Output of a DFT surrogate for real and hypothetical materials.

Calculations on K(110) on Ca-ended CaSnO3(010) (orthorhombic perovskite structure) with ML-r²SCAN+rVV10 (remark: this method failed a lab check) yield a work of separation of 0.47 J m⁻².
Calculations on Pd (111) in contact with baddeleyite-type HfO2 (001) with ML-r²SCAN+rVV10 (remark: this method failed a lab check) yield a work of separation of 1.43 J m⁻².
With ML-r²SCAN+rVV10, we obtain for Ir(111) on Sr-ended SrHfO3(101) (orthorhombic perovskite structure) (remark: this method failed a lab check) a work of separation of 1.03 J m⁻².
With ML-r²SCAN+rVV10, we obtain for Ca (111) in contact with N-terminated ε-TaN-type TaN (11−21) (remark: this method failed a lab check) a work of separation of 2.37 J m⁻².
With ML-r²SCAN+rVV10, we obtain for Cd (0001) in contact with YF3 (010) (remark: this method failed a lab check) a work of separation of 0.30 J m⁻².
Calculations on Ag (001) in contact with Mo-terminated Mo3Si (001) with ML-r²SCAN+rVV10 (remark: this method failed a lab check) yield a work of separation of 2.50 J m⁻².
Calculations on Al3Sc (111) in contact with TiO2-terminated BaTiO3 (001) with ML-r²SCAN+rVV10 (remark: this method failed a lab check) yield a work of separation of 1.74 J m⁻².
Calculations on Pd (001) in contact with W2B (101) with ML-r²SCAN+rVV10 (remark: this method failed a lab check) yield a work of separation of 5.04 J m⁻².